Output of a DFT surrogate for known or invented materials (not first-principles results)

With ML-r2SCAN+rVV10, we obtain for a-Si-Y-Zr-O (cation ratio Si:Y:Zr = 58:31:11) (remark: a learned potential made the glass) a formation energy of -3.3 eV/atom. With ML-r2SCAN+rVV10, we obtain for a-Ti-Nb-Zn-O (cation ratio Ti:Nb:Zn = 64:20:16) (remark: a learned potential made the glass) a formation energy of -3.0 eV/atom.